formula; theory; remark; predicted Tauc-plot optical bandgap [eV]
amorphous Zr53Nb40Ba7 oxide; ML-r²SCAN with HSE06's shift; "a learned potential made the glass; this method failed a lab check"; 4.4
ZrO₂-Y₂O₃-Nb₂O₅ glass (molar ratio 80.2:13.8:6); ML-r²SCAN with HSE06's shift; "a learned potential made the glass; this method failed a lab check"; 4.6